Surrogate-model predictions

hexagonal Be(0001) with a fcc Au(110) overlayer | ML-predicted r2SCAN+rVV10 | work per unit area to separate the interface into two free surfaces 2.72 J m-2